Estimates for ideal, clean interfaces

| formula | theory | remark | work of separation [J/m^2] |
|---|---|---|---|
| I41md TaP(101) on R-3m Ti5Al2C3(0001) | ML-r2SCAN+rVV10 | - | 4.27 |
| Fm-3m Cu(111) deposited on Pm-3m Pd3Sn(110) | ML-r2SCAN+rVV10 | - | 3.09 |
| P-3m1 HfTe2(0001) on Fm-3m Cs2TeBr6(111) | ML-r2SCAN+rVV10 | this method failed a lab check: work of separation | 0.25 |
| Fd-3m TiW(100) [bcc (100)] deposited on P213 FeSi(100) | ML-r2SCAN+rVV10 | this method failed a lab check: work of separation | 5.23 |
| Fm-3m HoAs(100) deposited on Pnnm PtGe2(110) | ML-r2SCAN+rVV10 | - | 1.26 |
| Fd-3m LuIr2(110) on P42/nmc ZrO2(100) | ML-r2SCAN+rVV10 | this method failed a lab check: work of separation | 1.9 |
| Pm-3m HoTl(110) deposited on Pm-3m TbHg(110) | ML-r2SCAN+rVV10 | - | 2.38 |
| P-6m2 WC(10-10) on Pm-3m TlBr(110) | ML-r2SCAN+rVV10 | this method failed a lab check: work of separation | 0.57 |
| interface between Zr(0001) and MoB2(10−14) | ML-r2SCAN+rVV10 | this method has passed no lab check, and failed one on pairs that react | 4.7 |
| interface between Sn(100) and NaCl(110) | ML-r2SCAN+rVV10 | this method failed a lab check: a work of adhesion's change between two substrates | 0.3 |
| I-4 Zr3Te(110) deposited on Cmcm CaAg(001) | ML-r2SCAN+rVV10 | - | 2.14 |
| interface between TiAl(101) and Ta-terminated TaB2(0001) | ML-r2SCAN+rVV10 | this method has passed no lab check, and failed one on pairs that react | 4.6 |
| R32 Ni3S2(10-11) deposited on R-3m Ba3P2O8(0001) | ML-r2SCAN+rVV10 | this method failed a lab check: work of separation | 0.37 |
| Fd-3m NdPt2(110) deposited on Fm-3m Co2FeSi(110) | ML-r2SCAN+rVV10 | - | 3.3 |
| Pm-3m LaSn3(100) deposited on Fm-3m Au(111) | ML-r2SCAN+rVV10 | - | 2.07 |
| Mg(0001) on TiO2(001) (anatase structure) | ML-r2SCAN+rVV10 | this method failed a lab check: a work of adhesion's change between two substrates | 1.23 |
| Fm-3m ThN(100) on Cmcm Nb2B3(010) | ML-r2SCAN+rVV10 | - | 2.31 |
| Pmmn Cu3Sn(001) deposited on Pm-3m RuAl(111) | ML-r2SCAN+rVV10 | - | 3.86 |
| P63mc PbI2(0001) on F-43m ZnS(111)A | ML-r2SCAN+rVV10 | - | 0.19 |
| P63/mmc Ru(10-10) deposited on Fm-3m ThO2(111) | ML-r2SCAN+rVV10 | this method failed a lab check: work of separation | 1.57 |
| interface between Zn(0001) and C49-structured TiSi2(111) | ML-r2SCAN+rVV10 | this method has passed no lab check, and failed one on pairs that react | 1.48 |
| Pm-3m Fe4N(111) deposited on P63/mmc Tm(0001) | ML-r2SCAN+rVV10 | - | 3.73 |
| interface between Rh(001) and Mo-terminated MoB2(0001) | ML-r2SCAN+rVV10 | this method has passed no lab check, and failed one on pairs that react | 6.06 |
| Pm-3n V3Si(111) deposited on I4/mmm In(101) | ML-r2SCAN+rVV10 | - | 2.81 |